Estimated by a model fitted to DFT

{"compound": "WC(10-10) [P-6m2]/IrO₂(101) [P4₂/mnm] junction", "method": "ML-predicted r2SCAN+rVV10", "work of separation [J/m²]": 3.16}